# Predictions of a model fitted to DFT for materials that may not exist (not calculations)

Task: estimate the ML-r²SCAN result for hexagonal YAu₃ [P6₃/mmc].
Answer: ρ(300 K) 17.9 μΩ cm

Q: What does ML-r²SCAN give for tetragonal MnCuAl₄ [P4/mmm]?
A: The ρ(300 K) is 15.5 μΩ cm.

Task: estimate the ML-r²SCAN result for rhombohedral BiNb₂O₆ [R3̄m].
Answer: ρ(300 K) 82 μΩ cm

Task: estimate the ML-r²SCAN result for orthorhombic Er₃Ni₆W₂ [Pnma].
Answer: ρ(300 K) 85 μΩ cm

Task: estimate the ML-r²SCAN result for orthorhombic Y₅Ir₂Te₂ [Cmce].
Answer: ρ(300 K) 169 μΩ cm

Task: estimate the ML-r²SCAN result for TaMo3 [I4/mmm].
Answer: ρ(300 K) 5.1 μΩ cm

Task: estimate the ML-r²SCAN result for orthorhombic TaWCN [Pmm2].
Answer: ρ(300 K) 20.3 μΩ cm

Task: estimate the ML-r²SCAN result for tetragonal ZrZnRh [P4̄].
Answer: ρ(300 K) 75 μΩ cm

Task: estimate the ML-PBEsol + SOC result for hexagonal NiBi [P6₃/mmc].
Answer: ρ(300 K) 11.7 μΩ cm

Q: What does ML-PBEsol give for tetragonal Ac₂NTe [P4/nmm]?
A: The ρ(300 K) is 46.0 μΩ cm.

Task: estimate the ML-PBEsol + SOC result for cubic Au₄InBi [F4̄3m].
Answer: ρ(300 K) 52 μΩ cm

Q: What does ML-PBEsol give for orthorhombic Ba₄Y₃Os₂Se₄ [Cmmm]?
A: The ρ(300 K) is 109 μΩ cm.